Estimates for ideal, clean interfaces

I23 Bi12SiO20(100) on Fm-3m SrSe(100) by ML-predicted r²SCAN+rVV10 => W_sep 0.83 J m⁻²